Learned estimates of DFT results (not first-principles results)

B solute in Mo at 550 K by ML-DFT-r2SCAN -> GB segregation free energy -3.0 eV
CoIn₃ on top of 6H-SiC(0001̄) by ML-DFT-r2SCAN -> γ_int 1.6 J/m^2